Calculated results with some random noise added

{"compound": "monoclinic HfO2", "space_group": "P21/c", "system": "F_i interstitial beside Zr in place of one Hf atom", "method": "approximate HSE06", "remark": "Zr_Hf–F_i(+1) can rearrange into a lower defect; Zr_Hf–F_i can rearrange into a lower defect; F_i(+1) can rearrange into a lower defect; F_i can rearrange into a lower defect", "reaction energy gain for Zr_Hf(0) + F_i(+1) → Zr_Hf–F_i(+1) [eV]": -0.13}